KZrS2F (P21/m, No. 11) was studied in ML-r2SCAN+rVV10, where its predicted Eg (direct) equals 1.97 eV. CdHgHf7O16 (R3) was studied in ML-PBE0, where its predicted Eg (direct) equals 4.89 eV. Within ML-HSE06+D3, Rb3K2SiAs3 (C2/m, No. 12) is found to have a predicted Eg (direct) of 1.42 eV. SO(PO4) (C2/c, No. 15) was studied in ML-HSE, where its predicted Eg (direct) equals 4.29 eV. ordered CdTe0.8S0.2 (Imm2, No. 44) was studied in ML-r2SCAN+rVV10, where its predicted Eg (direct) equals 0.97 eV. Within ML-r²SCAN, NaZn2CuTe10As6Se3 (C2) is found to have a predicted Eg (direct) of 0.75 eV. Bi5Pd2Si3Sb5O30 (Pmmn, No. 59) was studied in ML-HSE, where its predicted Eg (direct) equals 2.94 eV. Within ML-r2SCAN+U, ZnCu2MoO6 (C2/c, No. 15) is found to have a predicted Eg (direct) of 1.59 eV.